Machine-learning estimates for materials that may not exist (not calculations)

Within ML-DFT (PBEsol), Sn3Fe11Ge10 (P2/m) is found to have an electrical resistivity at 300 K of 89 μΩ-cm.
Within ML-r2SCAN+rVV10 with HSE06 band edges, P21/c Ba3As14(001) on Pmn21 Cu2CdGeS4(010) is found to have a valence band lineup (Ba3As14 measured from Cu2CdGeS4) of -0.07 eV.
Within ML-r2SCAN meta-GGA, Ti15MnPb16O48 (Fm-3m) is found to have a static dielectric constant κ of 147.
W(110) on top of Mg-ended KMgF3(001) (cubic perovskite type) was studied in ML-r2SCAN+rVV10 with HSE06 band edges, where its n-type SBH equals 4.29 eV.
the Mg0.7B0.3O0.84N0.21–4H-SiC interface was studied in ML-r2SCAN with hybrid band edges (remark: a learned potential made the glass; this method failed a lab check), where its conduction band lineup (Mg0.7B0.3O0.84N0.21 measured from 4H-SiC) equals 0.47 eV.
Within ML-r2SCAN meta-GGA, Ca2NiAu3Ga4 (C222) is found to have a formation energy per atom of -0.55 eV atom⁻¹.
amorphous Hf31Ti55Ni14 was studied in ML-r2SCAN meta-GGA (remark: a learned potential made the glass), where its formation energy equals -0.02 eV atom⁻¹.
NpCuCl6 (C2/m) was studied in ML-r2SCAN+rVV10, where its CBM effective mass equals 4.8 mₑ.
Y2SrSe3 (P-3m1) was studied in ML-r2SCAN+rVV10, where its K_0 equals 70 GPa.
Li2NiCoO4 (C2/c) was studied in ML-r2SCAN+U, where its CBM effective mass equals 3.2 mₑ.
Within ML-r2SCAN meta-GGA, a PtGa2/3C-SiC(001) stack is found to have an energy per unit interface area of 1.21 J/m^2.
A (1 1 2) slab of HRhBi2 (Cmcm) was studied in ML-r2SCAN+rVV10, where its work function φ equals 4.04 eV.
Within ML-r2SCAN with HSE06 band edges, a Mg substitutional on Ga (Mg_Ga) in lanthanum gallium oxide (R-3c) (remark: further charges may be stable) is found to have a (0/−) charge transition level above the VBM of 0.61 eV.
Cu(001) on top of LaInO3(100) (orthorhombic perovskite type) was studied in ML-r2SCAN+rVV10 with HSE06 band edges, where its n-type SBH equals 1.48 eV.
Within ML-r2SCAN+U, a neutral O vacancy (V_O) in UMn2CeO8 (I-4) (oxygen chemical potential at its upper limit) is found to have an E_form of 2.48 eV.
Within ML-PBE0, Al on Hf's site in HfO2 (Pca21) (remark: further charges may be stable) is found to have a (0/−) charge transition level above the VBM of 1.33 eV.
Mg4OF6 (P42/nmc) was studied in ML-r2SCAN and HSE06, where its static dielectric constant κ equals 6.24.
Within ML-r2SCAN meta-GGA, the (111) surface of NaBiMo2O6 (Fm-3m) is found to have a surface energy γ of 1.01 J/m^2.
In0.625Ga0.375As0.875P0.125/In0.4375Al0.5625As on InAs0.0625P0.9375(001) was studied in ML-HSE06 + spin-orbit coupling (remark: this method failed a lab check), where its valence band lineup (In0.625Ga0.375As0.875P0.125 measured from In0.4375Al0.5625As) equals 0.25 eV.
Within ML-r2SCAN with HSE06 band edges, a Cr3Ge/InAs(110) stack (remark: this method failed a lab check) is found to have an n-type SBH of -0.46 eV.
GeB7 (I213) was studied in ML-r2SCAN meta-GGA, where its r2SCAN-calculated ε_inf equals 9.7.
Within ML-r2SCAN+rVV10 with HSE06 band edges, the NbN(100)/1L-arsenene junction (remark: this method failed a lab check) is found to have an n-type SBH of 0.34 eV.
Within ML-r2SCAN meta-GGA, CrTc6Ge5 (Cmmm) is found to have a ħω_p of 3.87 eV.
Ca2N on Si(111), with segregated Sb was studied in ML-r2SCAN with HSE06 band edges (remark: this method failed a lab check), where its n-type SBH equals 0.56 eV.